Machine-learning estimates, not calculations

Compound & Space group & Case & Method & Remark & Result \\
\hline
beta-Ga2O3 & - & Na on Ga's site next to Na on Ga's site & estimated HSE06 & shallow levels aren't counted & transition level above valence band (-3/-4) 2.57 eV \\
AlN & P63mc & manganese hopping via vacancies, wurtzite, on Al's site, paired with a vacancy of Al, charge -3 & ML-estimated r2SCAN & - & migration barrier 2.39 eV \\
rutile GeO2 & P42/mnm & I_O-Sb_Ge pair & ML-predicted HSE06 & shallow levels aren't counted & transition level below conduction band (+2/+1) 0.03 eV \\
α-Al2O3 & R-3c & Sn substituting for Al paired with a Ti atom occupying an Al site & ML-HSE06 & - & pair binding energy (Sn_Al(0) + Ti_Al(0) → Sn_Al–Ti_Al(0)) 0.56 eV \\
α-quartz SiO2 & - & tellurium atom occupying an oxygen site next to an extra, interstitial oxygen atom & ML-estimated HSE06 & shallow levels aren't counted & E(+2/+1) − E_VBM 0.89 eV \\
rock-salt MgO & - & N at a site normally held by O in the first coordination shell of the Mn_i defect & surrogate HSE06 & - & binding energy for all-neutral constituents 3.43 eV \\
cubic InP & F-43m & Y_In-V_In complex & surrogate HSE06 & shallow levels aren't counted & charge transition level (-2/-3) below the conduction band minimum 0.34 eV \\
CdTe & F-43m & +1 state of the interstitial Co atom, zinc-blende & surrogate HSE06 & - & migration energy 0.5 eV \\
InGaZnO4 & P2/m & P_Zn-Zn_Ga pair, an ordered alloy & ML-predicted HSE06 & - & charge-conserving binding energy for P_Zn(+1) + Zn_Ga(-1) → P_Zn–Zn_Ga(0) 0.55 eV \\
cubic GaAs & - & complex of aluminum replacing a gallium atom and a Be_Ga substitution & ML-estimated HSE06 & - & charge-neutral pair binding energy -0.02 eV \\
monoclinic ZrO2 & P21/c & C on O's site next to K on Zr's site & ML-HSE06 & shallow levels aren't counted & +4/+3 charge-state transition energy above the VBM 1.25 eV \\
4H-SiC & P63mc & Co on the C sublattice directly beside interstitial F & ML-HSE06 & - & binding energy (positive if they attract) (Co_C(0) + F_i(-1) → Co_C–F_i(-1)) 0.91 eV \\
zircon-type ZrSiO4 & - & Be at a site normally held by Zr and Hf at a site normally held by Zr side by side & estimated HSE06 & - & energy lowering upon pairing, Be_Zr(0) + Hf_Zr(0) → Be_Zr–Hf_Zr(0) 0.17 eV \\
bixbyite Y2O3 & - & Sn on Y's site next to interstitial H & ML-HSE06 & shallow levels aren't counted & transition level above valence band (0/-2) 4.38 eV \\
bixbyite Sc2O3 & - & nearest-neighbour configuration of an interstitial Mn atom and F on the O sublattice & ML-predicted HSE06 & - & energy released by the reaction F_O(+1) + Mn_i(-1) → F_O–Mn_i(0) 0.75 eV \\
GaSb & F-43m & Sn on interstitial sites in charge state 0, zinc-blende & ML-predicted r2SCAN & - & diffusion barrier 0.73 eV \\
BAs & - & Pd atom at an interstitial site [0], zinc-blende & estimated r2SCAN & - & kinetic barrier to long-range diffusion 1.05 eV \\
bulk 2H-MoS2 & - & single Cl interstitial with a vacant S site as its nearest neighbour & estimated HSE06 & - & binding energy of the pair in charge state 0 2.08 eV \\
Cu2O & Pn-3m & B migration by the interstitial mechanism, cuprite, charge +3 & ML-estimated HSE06 & - & long-range migration barrier 0.96 eV \\
ZnTe & - & interstitial Si atoms with charge 0, zinc-blende & surrogate r2SCAN & - & rate-limiting migration barrier 0.52 eV \\
diamond cubic Si & Fd-3m & interstitial H next to interstitial Mn & surrogate HSE06 & shallow levels aren't counted & +1/0 thermodynamic level (from VBM) 0.67 eV \\
HfZrO4 & Pc & Y on Zr's site next to interstitial O, an ordered alloy & ML-predicted HSE06 & shallow levels aren't counted & transition level above valence band (+2/+1) 0.58 eV \\
wurtzite GaN & - & Sb-on-Ga substitution and Mn on the Ga sublattice side by side & ML-HSE06 & shallow levels aren't counted & transition level above valence band (+3/+2) 0.05 eV \\
rhombohedral LaAlO3 & - & B_La-Na_Al complex & surrogate HSE06 & - & pair binding energy for a Fermi level at the valence band's top 0.9 eV \\